# Predictions of a model fitted to DFT for materials that may not exist (not simulated directly)

Nb2Rh3In (P4/mmm, tetragonal) by ML-r2SCAN → visible transmittance T_vis at a film thickness of 10 nm 16.6 %
TaNb6Bi (Pm-3, cubic) by ML-r2SCAN → visible transmittance T_vis at a film thickness of 10 nm 16.6 %
Sr4Ag3Cd (P4mm) by ML-r2SCAN → visible transmittance T_vis at a film thickness of 10 nm 48.1 %
Sc3Rh12Sn (P4/mmm, tetragonal) by ML-r2SCAN → visible transmittance T_vis at a film thickness of 10 nm 20.1 %
LaRh2In (P4/mmm, tetragonal) by ML-r2SCAN → visible transmittance T_vis at a film thickness of 10 nm 24.6 %
YSiGa2Al4 (P4/mmm) by ML-r2SCAN → visible transmittance T_vis at a film thickness of 10 nm 13.1 %
La2Pd4InAs3 (P-4m2, tetragonal) by ML-r2SCAN → visible transmittance T_vis at a film thickness of 10 nm 31.2 %
SrYRhPt (Amm2) by ML-r2SCAN → visible transmittance T_vis at a film thickness of 10 nm 25.1 %